Estimates, from a fitted model

Columns: ML-estimated static dielectric constant ε_s; ML-estimated volume per atom [Å³/atom]; ML-estimated shear modulus [GPa]
PSb (R3m) 46.9 23.8 29.3
SrBeGa2O5 10.6 11.56 61
ErNbO4 (C2/c) 18.2 12.14 67
Mg0.2Be0.8O 8.0 7.55 136
Ba4YbGa3O10 15.8 15.89 45.5
MgS8Ta2Ti 49.2 19.94 30.4
CaBr2O6 6.8 15.42 17.4
H14O14Pb2W2 (P-1) 13.2 10.54 13.1